# Surrogate-model predictions for known or invented materials (not calculations)

ML-r2SCAN meta-GGA run on Hf2Ru [I4/mcm] finished: longitudinal sound speed = 3.83 km/s
ML-r2SCAN+rVV10 run on AgCu2SiSe4 [P-6m2] finished: longitudinal sound speed = 3.96 km/s